compound; theory; remark; low-frequency dielectric constant
amorphous aluminum yttrium silicon oxynitride (Al0.67Y0.28Si0.05O0.844N0.454); ML-r²SCAN; a learned potential made the glass; 12.4
amorphous Si72Ni15B7Al6 oxynitride with 46% N; ML-r²SCAN; a learned potential made the glass; 6.76
amorphous P85La15 oxide; ML-r²SCAN; a learned potential made the glass; 6.56
amorphous Te54Nb46 oxide; ML-r²SCAN; a learned potential made the glass; 25.9
amorphous silicon-hydrogen (88 at.% Si and 12 at.% H, density 2.266 g/cm³); ML-r²SCAN; a learned potential made the glass; 15.5
amorphous Zn0.67W0.19Ga0.14O1.45; ML-r²SCAN; a learned potential made the glass; 13.1
amorphous Pb63Bi37 oxide; ML-r²SCAN; a learned potential made the glass; 20.4
amorphous Si53Zr31B16 oxide; ML-r²SCAN; a learned potential made the glass; 7.24
amorphous Se0.52Ga0.4As0.08; ML-r²SCAN; a learned potential made the glass; 12.0
amorphous Si0.45Zn0.27Ge0.17Sn0.11O1.73; ML-r²SCAN; a learned potential made the glass; 7.16
amorphous Zr0.63Ta0.29Ti0.08O2.15; ML-r²SCAN; a learned potential made the glass; 22.6
amorphous titanium silicon yttrium oxynitride (Ti0.82Si0.15Y0.03O1.077N0.606); ML-r²SCAN; a learned potential made the glass; 28.2
amorphous Hf93Co4La3 oxide; ML-r²SCAN; a learned potential made the glass; 19.4
amorphous Si92In8 oxynitride with 72% N; ML-r²SCAN; a learned potential made the glass; 8.3
amorphous Si0.72La0.22Zn0.06O1.83; ML-r²SCAN; a learned potential made the glass; 8.1
amorphous Ge0.65Zr0.28Ga0.07O1.96; ML-r²SCAN; a learned potential made the glass; 10.1